an ML model of the study of adsorption in HSE06+D4 (starting from r2SCAN's structures) gives the (111) surface of ThNi5Ge3 [Pnma] an E_ads(H) from HSE06+D4 of -0.84 eV.
ML-r2SCAN+rVV10 gives a La(111)/MgWO4(010) stack (remark: this method failed a lab check) a work of separation W_sep of 1.54 J/m².
ML-DFT (r2SCAN) gives a Sr gate on HfSiO4, with 4.5 interfacial O atoms per nm² (remark: a learned potential made the glass; this method failed a lab check) a gate electrode EWF of 3.67 eV.
ML-r2SCAN, quasi-harmonic to first order gives CrPS [P21212, orthorhombic] a mean linear thermal expansion coefficient at 300 K from r2SCAN of 7.8 ppm/°C.